Surrogate-model predictions

surrogate HSE06 run on polar orthorhombic HfO2, Y_Hf-Ni_i pair (remark: shallow levels aren't counted) finished: transition level above valence band (-1/-2) = 5.45 eV
ML-predicted HSE06 run on Hf0.5Zr0.5O2 in hafnia's polar orthorhombic form, with Hf and Zr in alternate (001) planes, nearest-neighbor pair of an O_i interstitial and a Lu atom occupying a Zr site (remark: shallow levels aren't counted) finished: E(+2/+1) − E_VBM = 0.58 eV